interface of Ge₀.₀₆₂₅Si₀.₉₃₇₅ with Ge₀.₅₆₂₅Si₀.₄₃₇₅, strained to Si₀.₇₅Ge₀.₂₅ (001) | ML-HSE06 + SOC (remark: this method failed a lab check) | VBO (first layer relative to the second layer) -0.43 eV
In0.125Al0.375Ga0.5N/Mg0.0625Zn0.9375O on GaN(0001) | ML-HSE06 + SOC (remark: this method failed a lab check) | VBO (first layer relative to the second layer) -0.16 eV
interface of AlSb₀.₆₈₇₅P₀.₃₁₂₅ with Ga₀.₄₃₇₅In₀.₅₆₂₅As, strained to InP (001) | ML-HSE06 + SOC (remark: this method failed a lab check) | VBO (first layer relative to the second layer) 0.10 eV
interface of Si₀.₆₈₇₅Ge₀.₂₈₁₂₅Sn₀.₀₃₁₂₅ with Sn₀.₀₆₂₅Si₀.₉₃₇₅, strained to Si₀.₇₅Ge₀.₂₅ (001) | ML-HSE06 + SOC (remark: this method failed a lab check) | VBO (first layer relative to the second layer) 0.15 eV
In0.6875Al0.125Ga0.1875As/In0.75Al0.25P on GaAs(110) | ML-HSE06 + SOC (remark: this method failed a lab check) | VBO (first layer relative to the second layer) 0.69 eV
interface of C with Ge₀.₈₄₃₇₅Si₀.₁₅₆₂₅, strained to Si (001) | ML-HSE06 + SOC (remark: this method failed a lab check) | VBO (first layer relative to the second layer) -1.25 eV
interface of AlAs with Ge₀.₀₃₁₂₅Si₀.₉₆₈₇₅, strained to GaAs (110) | ML-HSE06 + SOC (remark: this method failed a lab check) | VBO (first layer relative to the second layer) -0.52 eV
interface of Si₀.₈₁₂₅Ge₀.₀₉₃₇₅Sn₀.₀₉₃₇₅ with Si, strained to Si₀.₂₅Ge₀.₇₅ (001) | ML-HSE06 + SOC (remark: this method failed a lab check) | VBO (first layer relative to the second layer) 0.14 eV
Zn0.0625Cd0.9375Se/Cd0.5Mg0.5Te on MgSe0.375Te0.625(001) | ML-HSE06 + SOC (remark: this method failed a lab check) | VBO (first layer relative to the second layer) -0.41 eV
interface of CdSe₀.₈₁₂₅S₀.₁₈₇₅ with GaSb₀.₇₅As₀.₂₅, strained to GaSb (001) | ML-HSE06 + SOC (remark: this method failed a lab check) | VBO (first layer relative to the second layer) -1.42 eV
interface of GaSb₀.₇₅As₀.₂₅ with In₀.₂₅Al₀.₇₅As₀.₆₂₅P₀.₃₇₅, strained to AlAs (001) | ML-HSE06 + SOC (remark: this method failed a lab check) | VBO (first layer relative to the second layer) 1.45 eV
interface of MgTe with MgTe₀.₅₆₂₅Se₀.₄₃₇₅, strained to CdTe (001) | ML-HSE06 + SOC (remark: this method failed a lab check) | VBO (first layer relative to the second layer) 0.06 eV
interface of Al₀.₅In₀.₅P with Ga₀.₃₇₅Al₀.₆₂₅Sb, strained to GaSb (110) | ML-HSE06 + SOC (remark: this method failed a lab check) | VBO (first layer relative to the second layer) -0.76 eV
interface of Ga₀.₈₁₂₅Al₀.₁₈₇₅As with AlSb₀.₆₈₇₅P₀.₃₁₂₅, strained to InAs (001) | ML-HSE06 + SOC (remark: this method failed a lab check) | VBO (first layer relative to the second layer) 0.16 eV
interface of Ga₀.₆₈₇₅In₀.₃₁₂₅As with Al₀.₉₃₇₅In₀.₀₆₂₅As, strained to InAs₀.₃₁₂₅P₀.₆₈₇₅ (110) | ML-HSE06 + SOC (remark: this method failed a lab check) | VBO (first layer relative to the second layer) 0.42 eV
interface of In₀.₈₇₅Al₀.₁₂₅As₀.₂₅P₀.₇₅ with Mg₀.₆₈₇₅Hg₀.₃₁₂₅Se, strained to Ge (110) | ML-HSE06 + SOC (remark: this method failed a lab check) | VBO (first layer relative to the second layer) 0.70 eV
In0.25Ga0.75As0.25Sb0.75/AlAs on In0.875Al0.125As(001) | ML-HSE06 + SOC (remark: this method failed a lab check) | VBO (first layer relative to the second layer) 0.88 eV
interface of GaAs with GaP₀.₂₅As₀.₇₅, strained to InP (110) | ML-HSE06 + SOC (remark: this method failed a lab check) | VBO (first layer relative to the second layer) 0.05 eV
interface of Ga₀.₃₇₅In₀.₆₂₅P with Al₀.₇₅Ga₀.₂₅As₀.₃₁₂₅Sb₀.₆₈₇₅, strained to InP (001) | ML-HSE06 + SOC (remark: this method failed a lab check) | VBO (first layer relative to the second layer) -0.59 eV
ZnS0.8125Te0.1875/In0.1875Ga0.8125As0.75Sb0.25 on In0.1875Al0.125Ga0.6875As(110) | ML-HSE06 + SOC (remark: this method failed a lab check) | VBO (first layer relative to the second layer) -1.15 eV
In0.5Al0.5As0.3125P0.6875/GaAs on GaAs(110) | ML-HSE06 + SOC (remark: this method failed a lab check) | VBO (first layer relative to the second layer) -0.49 eV
interface of GaP₀.₃₇₅As₀.₆₂₅ with Ga₀.₈₇₅In₀.₁₂₅As, strained to GaAs (001) | ML-HSE06 + SOC (remark: this method failed a lab check) | VBO (first layer relative to the second layer) -0.17 eV
interface of GaP with Ga₀.₆₈₇₅Al₀.₃₁₂₅P, strained to GaAs (001) | ML-HSE06 + SOC (remark: this method failed a lab check) | VBO (first layer relative to the second layer) 0.19 eV
interface of ZnTe with Al₀.₅₆₂₅In₀.₄₃₇₅As, strained to GaSb (001) | ML-HSE06 + SOC (remark: this method failed a lab check) | VBO (first layer relative to the second layer) 0.04 eV